Estimated by a model fitted to DFT

Formula	Method	Remark	Work per unit area to separate the interface into two free surfaces [J m-2]
V3Si(111)/BaAg5(0001)	ML-estimated r2SCAN+rVV10	-	2.6
Fd-3m Si(110) on P-4m2 InGaP2(001) [zincblende (100)]	ML-estimated r2SCAN+rVV10	-	1.82
FeAl6(001)/TcP3(100)	ML-estimated r2SCAN+rVV10	this method failed a lab check: work of separation	2.22
LaZn5(10-10)/MoP(10-10)	ML-estimated r2SCAN+rVV10	-	2.74
Pt2B(0001)/Sc5Si3(0001)	ML-estimated r2SCAN+rVV10	-	3.86
ZnTiO3(0001)/LiNbO2(0001)	ML-estimated r2SCAN+rVV10	-	1.79
LaSn3(100)/Mo3Ga(110)	ML-estimated r2SCAN+rVV10	-	3.53
InBO3(10-11)/BeF2(10-10)	ML-estimated r2SCAN+rVV10	-	1.49
Ga(001)/Pt3Te4(0001)	ML-estimated r2SCAN+rVV10	-	0.65
BaAg5(11-21)/Pt2Ge3(100)	ML-estimated r2SCAN+rVV10	-	1.98
tetragonal HfO2(100)/CaO(100)	ML-estimated r2SCAN+rVV10	-	1.92
ZnSiO3(100)/B6O(0001)	ML-estimated r2SCAN+rVV10	-	2.33
Al(100)/Cs2TeBr6(100)	ML-estimated r2SCAN+rVV10	this method failed a lab check: work of separation	0.21
Ba2Nb5O9(001)/AlAs(110)	ML-estimated r2SCAN+rVV10	this method failed a lab check: work of separation	0.89
AlGaN2(100) [wurtzite (11-20)]/Rb2Se(111)	ML-estimated r2SCAN+rVV10	-	0.33
TiW(100) [bcc (100)]/NdMg2(111)	ML-estimated r2SCAN+rVV10	-	2.59
LuPd(110)/KTaO3(110)	ML-estimated r2SCAN+rVV10	this method failed a lab check: work of separation	1.73
Ta3B2(111)/Zr(0001)	ML-estimated r2SCAN+rVV10	-	4.51
tetragonal BaTiO3(100)/ZnGa2O4(100)	ML-estimated r2SCAN+rVV10	-	2.02
hexagonal NbN(10-10)/Mo2N(001)	ML-estimated r2SCAN+rVV10	-	4.53
MnGa(001)/TiC(100)	ML-estimated r2SCAN+rVV10	-	3.14
Pm-3m NiAl(110) on P-3m1 Nd2O2Se(0001)	ML-estimated r2SCAN+rVV10	this method failed a lab check: work of separation	1.11
ε-GaSe(0001)/BiI3(0001)	ML-estimated r2SCAN+rVV10	-	0.2
Zr(0001)/TaB2(0001)	ML-estimated r2SCAN+rVV10	-	7.39